tetragonal Zr₃GeO₈(101) on top of cubic barium stannate (110), coincidence cell 2 by ML-r2SCAN+rVV10 -> interface dipole -0.21 eV
F-43m YNiSb(110) on I41/a SrWO4(001), fit 4 by ML-r2SCAN+rVV10 -> interface dipole 0.44 eV
cubic HoHg(110) on top of cubic silicon(100), coincidence cell 2 by ML-r2SCAN+rVV10 -> interface dipole -0.90 eV
tetragonal nickel fluoride (100) on top of cubic magnesium sulfide (100) by ML-r2SCAN+rVV10 -> interface dipole 1.23 eV
cubic lithium iodide (100) on top of monoclinic gallium oxide (100), coincidence cell 2 by ML-r2SCAN+rVV10 -> interface dipole 0.34 eV
orthorhombic Cu₂SnTe₃(010) on top of cubic strontium sulfide (100) by ML-r2SCAN+rVV10 -> interface dipole 0.94 eV
cubic zirconia(111) on top of cubic zirconium oxysulfide (110) by ML-r2SCAN+rVV10 -> interface dipole -0.48 eV
R-3m HgIn(10-14) on R3m InGaZnO4(11-20) by ML-r2SCAN+rVV10 -> interface dipole -0.11 eV
cubic copper(111) on top of tetragonal barium titanate (110), coincidence cell 2 by ML-r2SCAN+rVV10 -> interface dipole 1.20 eV
I41md NbP(101) on Pnma Ca2GeO4(100) by ML-r2SCAN+rVV10 -> interface dipole 2.94 eV
tetragonal iron(II) fluoride (001) on top of monoclinic hexaindium heptasulfide (101) by ML-r2SCAN+rVV10 -> interface dipole -0.75 eV
rhombohedral NaErS₂(10-14) on top of tetragonal zinc indium selenide (001), coincidence cell 2 by ML-r2SCAN+rVV10 -> interface dipole -1.07 eV
cubic silver(111) on top of monoclinic lanthanum niobate (22-1) by ML-r2SCAN+rVV10 -> interface dipole 0.53 eV
trigonal lanthanum oxysulfide (0001) on top of orthorhombic SrCaGe(001) by ML-r2SCAN+rVV10 -> interface dipole -0.39 eV
cubic potassium fluoride (100) on top of tetragonal CdZnTe₂(100) [zincblende (110)] by ML-r2SCAN+rVV10 -> interface dipole -1.47 eV
cubic ceria(110) on top of monoclinic lead sesquioxide (100) by ML-r2SCAN+rVV10 -> interface dipole -0.78 eV
rhombohedral magnesium titanate (0001) on top of orthorhombic lead zirconate (001) by ML-r2SCAN+rVV10 -> interface dipole -0.72 eV
cubic potassium fluoride (100) on top of trigonal thulium oxysulfide (01-11) by ML-r2SCAN+rVV10 -> interface dipole -2.57 eV
rhombohedral Zr₃O(0001) on top of tetragonal Mg₂NF(001) by ML-r2SCAN+rVV10 -> interface dipole 2.23 eV
R-3m PtCoO2(01-12) on Fm-3m Mg2Sn(110) by ML-r2SCAN+rVV10 -> interface dipole 1.19 eV
orthorhombic BaAu₂P₄(011) on top of cubic potassium fluoride (100) by ML-r2SCAN+rVV10 -> interface dipole 1.54 eV
Pnma YFeO3(110) on P-4m2 AlInP2(112) [zincblende (110)] by ML-r2SCAN+rVV10 -> interface dipole -1.34 eV
orthorhombic ruthenium diboride (001) on top of cubic carbon(111) by ML-r2SCAN+rVV10 -> interface dipole -3.01 eV
monoclinic tricalcium tungstate (010) on top of silicon carbide (110) (F-43m), coincidence cell 3 by ML-r2SCAN+rVV10 -> interface dipole -1.76 eV